Predictions of a model fitted to DFT for known or invented materials (not first-principles results):

La4C7 (P21/c), S on C's site, in the growth that favours it most by ML-r²SCAN with HSE06 band edges (remark: further charges may be stable) => defect formation enthalpy with the Fermi energy at midgap 1.33 eV
Mg<sub>13</sub>Se<sub>7</sub>S<sub>6</sub> (R-3, rhombohedral), Cu<sub>Mg</sub> by an ML model of the study of a defect (r²SCAN+rVV10, against HSE06's band edges) (remark: further charges may be stable) => ΔE<sub>f</sub> of the defect at midgap under optimal growth conditions for its formation 0.42 eV
SrSc<sub>2</sub>O<sub>4</sub> (Pna2<sub>1</sub>, orthorhombic), F<sub>i</sub>, growth conditions most conducive to defect formation by ML-r²SCAN with HSE06 band edges (remark: further charges may be stable) => defect formation enthalpy with the Fermi energy at midgap 1.12 eV
ordered Hg<sub>0.25</sub>Cd<sub>0.75</sub>Te (I-42m, tetragonal), Ti<sub>Hg</sub>, growth conditions most conducive to defect formation by ML-r²SCAN+rVV10 with HSE06 band edges (remark: further charges may be stable) => defect formation enthalpy with the Fermi energy at midgap 1.04 eV